SrHfO3/AgTaO3 on BaSn0.5Ge0.5O3(001)
functional: an ML model of a dielectric-dependent hybrid + spin-orbit coupling
remark: this method failed a lab check
hole barrier from SrHfO₃ into AgTaO₃: -0.96 eV

amorphous Lu₂O₃/SiO₂-doped Al₂O₃ (12.7 mol% Lu₂O₃ and 3.9 mol% SiO₂)
functional: ML-r2SCAN+rVV10
remark: a learned potential made the glass
energy of formation: -3.30 eV per atom

monolayer MoSe₂ in contact with Mo(110)
functional: ML-r2SCAN+rVV10 with HSE06 band edges
remark: this method failed a lab check
Schottky barrier to the conduction band: 0.76 eV

monoclinic As₃In₅S₁₂ [C2/m], neutral sulfur vacancy defect (Vac_{S}), sulfur-rich environment
functional: ML-r2SCAN
defect formation enthalpy ΔHf: 1.19 eV

amorphous Si80Al20 oxide
functional: ML-HSE06
remark: a learned potential made the glass
estimated gap with tail states: 6.10 eV

bilayer NbCrTe5
functional: ML-r2SCAN+rVV10
remark: this method failed a lab check
W_sep: 0.399 J/m2

KLi2AsS4 [I-42m], neutral S vacancy, S-rich
functional: ML-r2SCAN
defect formation enthalpy ΔHf: 1.07 eV

Sb₂Se₃(101) on top of K₂PtS₂(001)
functional: ML-r2SCAN+rVV10 with HSE06 band edges
hole barrier from Sb₂Se₃ into K₂PtS₂: -0.87 eV